Predictions of a model fitted to DFT (not simulated directly).

[ML-HSE06] AlO(NO3) (#173): optical permittivity ε_opt = 2.2
[ML-r2SCAN and r2SCAN+rVV10] CsBr (Pcca): optical permittivity ε_opt = 2.7
[ML-r2SCAN and r2SCAN+rVV10] Ca28LaAl3Te13Se21 (#2): optical permittivity ε_opt = 5.5
[ML-HSE06] CsAg2Pb6Cl10F5 (#139): optical permittivity ε_opt = 3.9
[ML-r2SCAN] ordered InSe0.5S0.5 (#164): electronic contribution to the dielectric constant from r2SCAN = 6.6
[ML-HSE06] lead manganese rhenium oxide Pb2MnReO6 (#107): optical permittivity ε_opt = 6.1
[ML-r2SCAN and r2SCAN+rVV10] BiAlTe3 (Ama2): optical permittivity ε_opt = 10
[ML-HSEsol] Rb2HgSnTe4 (C2): optical permittivity ε_opt = 6.4